Surrogate-model predictions

formula  space group  system  method  migration barrier [eV]
AlAs  F-43m  Zn migration by the interstitial mechanism, zinc-blende, charge 0  ML-DFT-HSE06  0.8
cubic Sc2O3 (scandium sesquioxide)  Ia-3  diffusion of O-site Te via O vacancies, bixbyite, 2- charge state  estimated DFT-HSE06  3.49
TiN  Fm-3m  C migration by the vacancy mechanism, rock-salt, on Ti's site, paired with a vacancy of Ti  estimated DFT-r2SCAN  3.35
Y2O3  Ia-3  W migration by the interstitial mechanism, bixbyite, charge 0  estimated DFT-r2SCAN  1.78
cubic ZnS (zinc monosulfide)  F-43m  diffusion of S-site N via S vacancies, zinc-blende, 1- charge state  surrogate DFT-r2SCAN  2.64
ZnO  P63mc  Mn migration by the interstitial mechanism, wurtzite, charge +3  estimated DFT-r2SCAN  0.89
InGaAs2  P-4m2  B migration by the interstitial mechanism, ordered zinc-blende, charge -1  ML-predicted DFT-r2SCAN  1.01
orthorhombic Si2N2O (disilicon dinitride oxide)  Cmc21  Ti interstitial migration, orthorhombic, 4+ charge state  surrogate DFT-r2SCAN  1.25
CdTe  F-43m  Be migration by the vacancy mechanism, zinc-blende, on Cd's site, paired with a vacancy of Cd, charge -2  ML-estimated DFT-HSE06  1.66
NiSi2  Fm-3m  Sn migration by the vacancy mechanism, fluorite-type, on Si's site, paired with a vacancy of Si  estimated DFT-r2SCAN  1.81
cubic CaF2 (calcium difluoride)  Fm-3m  Zr interstitial migration, fluorite-type, 4+ charge state  ML-estimated DFT-r2SCAN  2.92
cubic BAs (boron monoarsenide)  F-43m  Hf interstitial migration, zinc-blende, 1+ charge state  ML-DFT-r2SCAN  2.81
tetragonal ZrO2 (zirconium(IV) oxide)  P42/nmc  As interstitial migration, tetragonal, 1- charge state  surrogate DFT-r2SCAN  0.92
orthorhombic NiSi (nickel monosilicide)  Pnma  F interstitial migration, orthorhombic  ML-estimated DFT-r2SCAN  0.54
cubic MgO (magnesium monoxide)  Fm-3m  Co interstitial migration, rock-salt, 3+ charge state  ML-estimated DFT-r2SCAN  1.01
hexagonal GaN (gallium mononitride)  P63mc  diffusion of Ga-site Fe via Ga vacancies, wurtzite, 2+ charge state  ML-estimated DFT-r2SCAN  2.9